{"compound": "Co2Mn3O8", "space_group": "C2/m", "method": "ML-r2SCAN+U", "average longitudinal optical (LO) phonon energy [meV]": 71.4}
{"compound": "TiRuPtGe", "space_group": "P31m", "method": "ML-DFT (r2SCAN)", "ε2 at 2 eV excluding the intraband (Drude) term": 24.4}